Estimates for ideal, clean interfaces

At the ML-estimated r2SCAN+rVV10 level, hexagonal Zn (0001)/InSe (0001) (P-6m2) (remark: this method failed a lab check: work of separation) shows a work of separation of 0.34 J/m².